| Compound | Space group | Theory | Result |
|---|---|---|---|
| SrPdIr intermetallic | Imma | ML-DFT-r2SCAN | reflectivity (633 nm) 64 % |
| SrCa7V6O14 (strontium calcium vanadium oxide) | R-3 | ML-r²SCAN+U | zero-point vibrational energy (ZPVE) 59 meV/atom |